Formula	Space group	Case	Method	E<sub>surf</sub> [J m-2]
ordered RbGa<sub>0.5</sub>Al<sub>0.5</sub>Se<sub>1.5</sub>S<sub>0.5</sub>(1 1 0) surface	C2/c, no. 15	-	ML-r2SCAN meta-GGA	0.17
As2TeSeS	P21/c, No. 14	(100) surface	ML-r²SCAN+rVV10	0.19
Er-Mg-V-Rh compound Er<sub>2</sub>Mg<sub>2</sub>VRh<sub>2</sub>	Cmmm, no. 65	(1 1 0)-oriented surface	ML-r2SCAN meta-GGA	1.29
yttrium vanadium sulfide (Y<sub>5</sub>V<sub>4</sub>S)	Immm, no. 71	(0 1 0)-oriented surface	ML-r2SCAN meta-GGA	0.95